These calculated values have been blurred a little, so none is exact

When Ge atom at an interstitial site in charge state 0 in 4H-SiC is calculated with approximate r2SCAN, the activation energy for migration (within the (0 0 1) plane) is 1.93 eV.
When Nb substituting for Hf directly beside N on the O sublattice in monoclinic HfO2 (P21/c) is calculated with approximate HSE06, the pair binding energy for a Fermi level at the conduction band's bottom is -0.22 eV.
When substitutional F on the O sublattice next to N on the O site in θ-Al2O3 (C2/m) is calculated with approximate HSE06, the +1/0 level relative to the VBM is 1.45 eV.
We ran approximate HSE06 on diffusing P interstitials with charge +3 in β-Ga2O3 and found that its diffusion barrier (along [0 1 0]) is 2.05 eV.